A fitted model's guesses for real and hypothetical materials (not simulated directly).

According to ML-r2SCAN+rVV10, the Fm-3m Ar(110)/I-42d CuInS₂(110) interface (remark: this method failed a lab check) has an interfacial work of separation of 0.12 J/m^2. At the ML-r2SCAN+rVV10 level, the Ibam Ba₂ZnBi₂(010)/P4₁2₁2 TeO₂(110) interface (remark: this method failed a lab check) shows an interfacial work of separation of 1.16 J/m^2.